{"compound": "a-B₀.₆Mg₀.₄O₁.₃ deposited on 1L WS₂", "method": "ML-r2SCAN with hybrid band edges", "remark": "a learned potential made the glass; this method failed a lab check", "conduction band offset (insulator relative to the semiconductor) [eV]": 2.96}